Properties predicted by machine learning for possibly hypothetical materials.

Compound, Symmetry, Case, Method, Remark, Result
non-crystalline Sn27Ta9O39N25, -, -, ML-DFT-r2SCAN, a learned potential made the glass, low-frequency dielectric constant 23
intermetallic ZrRhIrSn, "I-4m2, no. 119", -, ML-DFT-r2SCAN, -, elastic shear modulus 76 GPa
non-crystalline Al19Hf15.3Si2.2O63.5, -, -, ML-r²SCAN+rVV10, a learned potential made the glass, density 6.2 g/cm^3
intermetallic Ba2Sn, "Pnma, no. 62", barium-site potassium (K_Ba), ML-DFT-HSE06, further charges may be stable, (0/-) acceptor level above the valence band 0.0 eV
lithium silver antimonide (Li5AgSb2), "P-4m2, no. 115", antimony vacancy (V_Sb), ML-r²SCAN with HSE06 band edges, further charges may be stable, (+/0) donor level above the valence band 0.7 eV
amorphous Ta78Ga13Zr9 oxide, -, -, ML-r²SCAN with HSE06's shift, a learned potential made the glass; this method failed a lab check, estimated Tauc-plot optical bandgap 4.7 eV
amorphous Al39La37Si17Ta7 oxide, -, -, ML-DFT-r2SCAN, a learned potential made the glass, formation energy per atom -3.4 eV per atom
orthorhombic Sr2Ge (001)/tetragonal ZnSiAs2 (110) junction, -, -, ML-r²SCAN+rVV10 with HSE06 band edges, -, VBO (Sr2Ge − ZnSiAs2) 0.4 eV
CaCsFeWO6, "P1, no. 1", -, ML-DFT-HSE06, -, electronic dielectric constant 3.9
non-crystalline Ba40.6Zr4.7Ta1.4O53.4, -, -, ML-r²SCAN with HSE06's shift, a learned potential made the glass; this method failed a lab check, estimated Tauc-plot optical bandgap 3.9 eV
lithium beryllium zirconium telluride (Li2BeZrTe4), "I-42m, no. 121", -, ML-r²SCAN+rVV10, -, elastic shear modulus 9 GPa
TiAg4SnPt2O8, "I-4m2, no. 119", -, ML-DFT-r2SCAN, -, Drude plasma frequency 1.7 eV
SrMg5O6, C2/m, "interstitial Sr, in the growth that favours it most", ML-r²SCAN with HSE06 band edges, further charges may be stable, formation energy ΔEf with the Fermi level at the center of the bandgap 5.3 eV
ordered AgSn0.5Ge0.5S2, "Pmn21, no. 31", tin-site arsenic (As_Sn), ML-DFT-HSE06, further charges may be stable, (+/0) donor level above the valence band 1.2 eV
Zn2SnN3, Cmc21, (100) surface, ML-r²SCAN+rVV10, -, surface energy 1.2 J m-2
lanthanum magnesium carbide (La2MgC4), "P2/m, no. 10", -, ML-DFT-r2SCAN, -, elastic shear modulus 40 GPa